Crystal & Theory & Remark & Young's contact angle [deg] \\
\hline
Pt-terminated PtCoO2(0001)–Sb(0001) interface & ML-r2SCAN+rVV10 & this method failed a lab check & 0 \\
WB(112)–Pt(001) interface & ML-r2SCAN+rVV10 & this method failed a lab check & 30 \\
B-terminated ZrB2(0001)–Bi(0001) interface & ML-r2SCAN+rVV10 & this method failed a lab check & 0 \\
TiAl-terminated Ti3AlC(001)–Nb(110) interface & ML-r2SCAN+rVV10 & this method failed a lab check & 69 \\
MoO2(010)–Ba(110) interface & ML-r2SCAN+rVV10 & this method failed a lab check & 0 \\
BaWO4(101)–W(110) interface & ML-r2SCAN+rVV10 & this method failed a lab check & 145 \\
B-terminated ScB2(0001)–Cu3Au(111) interface & ML-r2SCAN+rVV10 & this method failed a lab check & 0 \\
Sr-terminated SrMoO3(001)–Ir(111) interface & ML-r2SCAN+rVV10 & this method failed a lab check & 112 \\
B-terminated VB2(0001)–Pd(001) interface & ML-r2SCAN+rVV10 & this method failed a lab check & 8 \\
CuAu(101) on MgF2(101) (rutile structure) & ML-r2SCAN+rVV10 & this method failed a lab check & 130 \\
Pd(111) on TaN-ended Ta2N(−12−11) (ε-Fe2N structure) & ML-r2SCAN+rVV10 & this method failed a lab check & 0 \\
Sn-terminated Zr2SnC(0001)–Co(0001) interface & ML-r2SCAN+rVV10 & this method failed a lab check & 77 \\
V2C(111)–CoAl(110) interface & ML-r2SCAN+rVV10 & this method failed a lab check & 73 \\
MoC(10−11)–Rh(111) interface & ML-r2SCAN+rVV10 & this method failed a lab check & 42 \\
RuAl(110) on LiTaO3(11−20) (lithium niobate structure) & ML-r2SCAN+rVV10 & this method failed a lab check & 113 \\
N-terminated Ta2N(0001)–Pt(111) interface & ML-r2SCAN+rVV10 & this method failed a lab check & 83 \\